Machine-learning estimates, not calculations

estimated r2SCAN+rVV10 run on film of cubic BeS(100) on cubic Mg₂Sn(110) finished: work of separation per unit area = 0.79 J m⁻²
estimated r2SCAN+rVV10 run on film of A15 Nb₃Au(100) on tetragonal Cu₂CdGeSe₄(001) (remark: this method failed a lab check: work of separation) finished: work of separation per unit area = 2.42 J m⁻²
estimated r2SCAN+rVV10 run on film of CsCl-type HoHg(111) on rhombohedral CrGeTe₃(0001) (remark: this method failed a lab check: work of separation) finished: work of separation per unit area = 1.57 J m⁻²
estimated r2SCAN+rVV10 run on film of CaCu5-type YCo₅(0001) on tetragonal CuAu(001) finished: work of separation per unit area = 3.72 J m⁻²
estimated r2SCAN+rVV10 run on film of trigonal Ni₂In₃(0001) on cubic AlP(111)A (remark: this method failed a lab check: work of separation) finished: work of separation per unit area = 1.68 J m⁻²
estimated r2SCAN+rVV10 run on film of trigonal Ti₆O(101̄0) on rhombohedral Ba₃Nb₂O₈(0001) (remark: this method failed a lab check: work of separation) finished: work of separation per unit area = 1.47 J m⁻²
estimated r2SCAN+rVV10 run on R-3m Sb(01-15) on Im-3m Fe(100) finished: work of separation per unit area = 2.6 J m⁻²
estimated r2SCAN+rVV10 run on film of cubic YZn(100) on hexagonal Tm(0001) finished: work of separation per unit area = 2.65 J m⁻²